monoclinic Au3CaSi2 in C2/m, (101)-oriented surface | ML-r²SCAN | work function 4.25 eV